Machine-learning estimates, not calculations

We ran ML-estimated HSE on B on Al's site next to Ti on Al's site in alpha-Al2O3 in R-3c and found that its E_b (B_Al⁰ + Ti_Al⁺¹ ⇌ (B_Al–Ti_Al)⁺¹, positive if bound) is 0.43 eV.
We ran ML-estimated HSE on Ca on In's site next to N on O's site in InGaZnO4 in P2/m (an ordered alloy) and found that its E_b (neutral pair from neutral constituents, positive if bound) is 0.51 eV.
We ran surrogate HSE on the Mn_i–Mg_Hf center in monoclinic hafnium oxide in P2_1/c, No. 14 and found that its E_b (neutral pair from neutral constituents, positive if bound) is 5.5 eV.
When the O_N–As_Ga center in GaN (gallium nitride) is calculated with ML-predicted HSE (remark: shallow levels aren't counted), the (+1/+3) level relative to the valence band maximum is 1.29 eV.
We ran estimated HSE on beryllium in an interstitial position neighboring silicon-site vanadium in 4H-silicon carbide and found that its E_b (Fermi energy at the conduction band edge, positive if bound) is 0.97 eV.
When K on Zr's site next to interstitial Cl in monoclinic ZrO2 in P21/c is calculated with estimated HSE (remark: shallow levels aren't counted), the (-3/-2) level's depth below the conduction band minimum is 2.16 eV.
We ran ML-estimated HSE on vanadium in an interstitial position neighboring hydrogen in an interstitial position in cubic diamond (carbon) and found that its E_b (neutral pair from neutral constituents, positive if bound) is 3.4 eV.
We ran estimated r²SCAN on interstitial indium diffusion in Si (silicon) (q=0) and found that its migration barrier is 1.38 eV.
We ran ML-predicted HSE on Cu migration by the interstitial mechanism in Y2O3 in Ia-3 (bixbyite, charge -1) and found that its migration barrier is 1.12 eV.
When the Te_O–As_Si center in alpha-quartz silica is calculated with surrogate HSE (remark: shallow levels aren't counted), the (-1/+1) level relative to the valence band maximum is 4.37 eV.
When Se migration by the vacancy mechanism in ZnO in P63mc (wurtzite, on O's site, paired with a vacancy of O, charge +2) is calculated with ML-predicted HSE, the migration barrier is 1.82 eV.
When the Mn_i–Nb_Sn center in rutile tin dioxide is calculated with surrogate HSE, the E_b (neutral pair from neutral constituents, positive if bound) is 0.25 eV.